Neural-network predictions for materials that may not exist (not first-principles results)

Q: What does ML-r2SCAN+rVV10 give for amorphous Hf₀.₄₇Al₀.₄₃Sc₀.₁O₁.₇₃₅ (remark: a learned potential made the glass)?
A: The Young's modulus is 152 GPa.

Task: estimate the ML-r2SCAN+rVV10 result for BeZn₄HgTe₆ (Cm).
Answer: hole mass 0.5 m_e

Q: What does ML-r2SCAN+rVV10 with HSE06 band edges give for a bromine substitutional on selenium in BiNaSe₂ (R3̄m) (remark: further charges may be stable)?
A: The transition level above valence band (+1/0) is 1.6 eV.

Q: What does an ML model of a dielectric-dependent hybrid + SOC give for a β-Ga₁.₂₅Al₀.₇₅O₃/β-Al₁.₂₅In₀.₅Ga₀.₂₅O₃ heterostructure, coherently strained to (010)-oriented β-Al₁.₅Ga₀.₅O₃ (remark: this method failed a lab check)?
A: The hole barrier from the first layer into the second is 0.1 eV.

Task: estimate the ML-r2SCAN+rVV10 result for Si₂S₃ (Cmcm).
Answer: hole mass 1.0 m_e

Q: What does ML-r²SCAN give for Sr₄Mg₅BPt₃Au₁₆ (P1)?
A: The bulk modulus is 89 GPa.

Task: estimate the ML-r²SCAN result for MgAg₂GeSe₄ (I4̄) (temperature: 300).
Answer: mean lattice thermal conductivity with one isotope of each element at 300 K by the Boltzmann equation in r2SCAN 0.5 W/(m K)

Task: estimate the ML-r2SCAN+rVV10 result for F-43m SiGe(110) on Pmc21 ScAlN2(010) [wurtzite (10-10)] (remark: this method failed a lab check).
Answer: work of separation 2.1 J/m²

Task: estimate the ML-HSE06 result for MoTlF₄ (310) (C2/c) (from the bulk band edges).
Answer: ionization potential 6.0 eV

Q: What does ML-r²SCAN give for HfSi₇O₁₆ (Fmmm)?
A: The predicted band gap is 5.6 eV.

Task: estimate the ML-r²SCAN result for amorphous La₀.₃₈N₀.₅₄O₀.₀₈ (mass density 2.838 g cm⁻³) (remark: a learned potential made the glass).
Answer: static dielectric constant 21

Task: estimate the ML-r2SCAN with HSE06 band edges result for a vacancy on the fluorine sublattice in MgCaBaF₆ (P3̄1c) (in the growth that favours it most) (remark: further charges may be stable).
Answer: formation energy with Fermi level in mid gap -1.5 eV